Estimates, from a fitted model

# ML-estimated formation enthalpy [eV atom⁻¹]; ML-estimated thermal conductivity κ [W/mK]; ML-estimated melting point [K]; ML-estimated volume per atom [Å³]
La2Hf = -0.03 8.9 1389 32.3
Al3Sm2I15 = -1.15 0.51 669 42.0
Al4AgNO9 = -2.46 2.77 1393 11.41
NaMo6Te8 = -0.36 1.57 1333 24.9
CaPrB2BrO5 = -3.08 2.41 1570 13.89
CsV3Sb4 = -0.30 2.90 1286 26.3
LaRh6Sb4 = -0.68 7.6 1739 18.31
CsHoF4 = -3.96 1.73 1220 18.47
Rb3GdCl6 = -2.41 0.96 1025 34.2
Nb0.85Ta0.15Ge1.99 = -0.36 13.6 1763 16.27
TbCoGe3 = -0.57 16.9 1307 17.50
GeCl2 = -0.91 1.57 415 26.0
Se5N3 = 0.41 2.06 432 22.0
Ni3HgC3O10 = -1.34 3.02 1206 10.01
AgTe2 = -0.05 6.6 797 27.2
YTi2 (P6/mmm) = -0.04 10.7 1606 22.0
Ag2FeSnSe4 = -0.31 0.72 978 25.8
LiMnO(VO4) = -2.24 3.07 1269 10.96
Ba5Sn4 = -0.75 0.75 1285 40.3
Ni2FeSn = -0.19 32.8 1357 13.26
B4.222C0.9Al0.1 = -0.11 62 2511 7.74
CoSiSeO6 = -1.64 5.1 1158 10.73
NdCu0.02Co0.98O2.985 = -2.58 4.50 2015 10.75
CrTe3 = -0.27 4.24 1044 26.8
Hf3Ga = -0.35 11.9 1981 20.2
KNO4 = -0.78 1.53 498 15.01
MgH8SeO8 = -1.26 1.30 536 9.48
Sr2Nd2O5 = -3.42 1.64 2254 16.35
Li5GaS4 (Pbca) = -1.39 3.65 1292 17.05
YGe3 (Pm-3m) = -0.52 22.7 1246 19.65
Cl2O5 = -0.03 2.20 240 15.87
BeSeO4 = -1.54 10.7 912 12.44